# Estimates from a network trained on simulations for materials that may not exist (not calculations)

formula; symmetry; theory; remark; result
Ni3Sn4/BeTe(001) contact; -; ML-r²SCAN; -; specific interfacial energy 0.9 J m-2
Ca6InSn2Bi5Br10; I4/mmm, no. 139; ML-r²SCAN+rVV10; -; ΔE_f -1.5 eV/atom
glassy Si:H (11 at.% H, density 2.495 g/cm³); -; ML-r²SCAN+rVV10; a learned potential made the glass; formation energy per atom (E_form) 0.3 eV/atom
a-SiO2 with a crystalline AlRu overlayer; -; ML-r²SCAN; "a learned potential made the glass; this method failed a lab check"; effective metal work function 4.3 eV